Estimated by a model fitted to DFT

[ML-HSE06] 4H-SiC, Al on the C site next to substitutional Pd on the Si sublattice: pair binding energy for a Fermi level at mid-gap = 1.18 eV
[ML-HSE06] 2H-MoS2 (P63/mmc), 1NN complex of the Al-on-Mo substitution with an interstitial Li atom: energy lowering upon pairing, Al_Mo(-3) + Li_i(+1) → Al_Mo–Li_i(-2) = 1.42 eV
[ML-predicted HSE06] orthorhombic Si2N2O, interstitial Cr atom with substitutional F on the O site as its nearest neighbour: binding energy (positive if they attract) (F_O(-1) + Cr_i(+1) → F_O–Cr_i(0)) = 1.92 eV
[ML-HSE06] θ-Al2O3, magnesium incorporated on the aluminum sublattice next to an interstitial vanadium atom: E_bind for Mg_Al⁻¹ + vanadium_i⁺² ⇌ (Mg_Al-vanadium_i)⁺¹ (energy cost of separating the pair) = 1.41 eV